ML-r2SCAN with HSE06 band edges gives PdGa on 6H-SiC(0001) (remark: this method failed a lab check) an electron barrier of 1.4 eV.